a RhTe2 contact to 1L PbI2 was studied in ML-r²SCAN+rVV10, where its unrelaxed work of separation equals 0.2 J/m².
Within ML-r²SCAN+rVV10, monolayer WSe2 on NiSi2(111) is found to have a unrelaxed work of separation of 0.4 J/m².
Within ML-r²SCAN+rVV10, monolayer SnS on In(101) is found to have a unrelaxed work of separation of 0.5 J/m².
a Fe(110) contact to 1L ZrS3 was studied in ML-r²SCAN+rVV10, where its unrelaxed work of separation equals 3.6 J/m².